Learned estimates of DFT results (not first-principles results):

When In(101)/Pb-terminated PbTiO$_{3}$(100) is calculated with ML-r²SCAN+rVV10 with HSE06 band edges, the electron Schottky barrier is 1.1 eV.
When the (110) facet of Ga$_{2}$SiS (space group I$\bar{4}$2d) is calculated with an ML model of the study of adsorption in HSE06+D4 (starting from r²SCAN's structures), the E$_{ads}$ of CO (HSE06+D4) is -0.5 eV.
We ran ML-r²SCAN+rVV10 with HSE06 band edges on a P2$_{1}$/c MoO$_{2}$(100) contact on P$\bar{4}$m2 CdZnTe$_{2}$(100) [zincblende (110)] (remark: this method failed a lab check) and found that its electron Schottky barrier is 0.8 eV.
When non-crystalline 48SiO$_{2}$-40MgO-12TiO$_{2}$ (mol%) is calculated with ML-DFT (r2SCAN) (remark: a learned potential made the glass), the energy of formation is -3.0 eV atom⁻¹.
When the (10$\bar{1}$1) facet of Ca$_{2}$RuIn (space group R$\bar{3}$m) is calculated with ML-DFT-PBEsol, the work function is 2.8 eV.
We ran ML-DFT (r2SCAN) on Cu2CdSiSe2Te2 (space group P21) and found that its hole mass is 0.6 mₑ.
When the 1L-GeSe/Ti(11$\bar{2}$0) interface is calculated with ML-r²SCAN+rVV10, the unrelaxed interfacial cleavage energy is 6.0 J m⁻².
We ran ML-r²SCAN+rVV10 on the (01$\bar{1}$8) facet of Zn$_{3}$Ge$_{2}$Te$_{5}$ (space group R3m) and found that its ionization potential (IP) is 5.0 eV.